C₁₁H₁₇N₃O₃ (Pc, No. 7); ML-r²SCAN+rVV10; bulk modulus K 13.5 GPa
Sr2ZnO3 (Pnma), Ga on Zn's site; ML-HSE06 (remark: further charges may be stable); (+1/0) CTL above the VBM 4.22 eV
P-6m2 LiPd(0001) on P42/mnm MoO2(101); ML-r²SCAN+rVV10 (remark: this method failed a lab check); work of separation per unit area 2.38 J m-2
50.8HfO₂·45.6SiO₂·3.6Ta₂O₅ glass; ML-r²SCAN with HSE06's shift (remark: a learned potential made the glass; this method failed a lab check); predicted E_g (Tauc) 5.54 eV
MgPtTaO₆ (magnesium platinum tantalum oxide) (P4₂nm, No. 102); ML-r2SCAN; bulk modulus K 198 GPa
Mn5Fe2Co5 (I4), (130) surface; ML-r2SCAN; electron work function 4.00 eV
75.4ZnO·14.3In₂O₃·10.3WO₃ glass; ML-r²SCAN+rVV10 (remark: a learned potential made the glass); dens. 6.28 g/cm3
As4 Na6 Si1 W1 (I222, No. 23); ML-r²SCAN+rVV10; shear modulus G 17.8 GPa
Al1 Po6 Y3 (Cmc2₁, No. 36); ML-r2SCAN; shear modulus G 17.8 GPa
CaO (calcium oxide) (Fm3̄m, No. 225), Liᵢ defect; ML-HSE06 (remark: further charges may be stable); (+1/0) CTL above the VBM 5.30 eV
Ba2 Ga1 In4 P4 Sb2 (P2₁/m, No. 11); ML-r²SCAN+rVV10; Drude plasma energy ħΩ_p 2.11 eV
interface of GaAsP (P fraction 0.875) with InAlP (In fraction 0.6875), (001) orientation, at the in-plane lattice constant of GaAs; ML-HSE06 + spin-orbit coupling (remark: this method failed a lab check); valence-band edge of GaAs₀.₁₂₅P₀.₈₇₅ above that of In₀.₆₈₇₅Al₀.₃₁₂₅P 0.31 eV